In place of calculations or measurements, all entries below give a machine-learned model's estimate of what the named method would yield. Some random noise has been added.

For the neutral complex binding energy of the nearest-neighbour configuration of N at a site normally held by Se and an extra Zn atom between lattice sites in zinc-blende ZnSe, ML-estimated HSE06 yields 2.9 eV.
System: an interstitial Co atom sitting between the Yb film and the Ge(110) surface (remark: an idealized interface); functional: ML-estimated r2SCAN; segregation energy (best interface site versus semiconductor bulk, negative values favour pile-up): about -1.4 eV.
For Ca(111) in contact with Sc2O3(110) (bixbyite structure) across an interface containing an amount of Al equivalent to 1.55 ML (remark: this method failed a lab check: a work of adhesion's change between two substrates), the relaxed work of separation expected from ML-estimated r2SCAN+rVV10 is 1.3 J/m².
The ML-estimated HSE06 number for the pair dissociation energy (energy needed to split the neutral pair into isolated neutral defects) of Bi on the P sublattice adjacent to an extra Zr atom between lattice sites in zinc-blende InP is about 0.1 eV.
If ML-estimated HSE06 is used for interstitial Co immediately neighbouring one Mn atom in place of a host Al atom in α-Al2O3 (remark: all defects neutral), the resulting defect-defect binding energy is 2.5 eV.
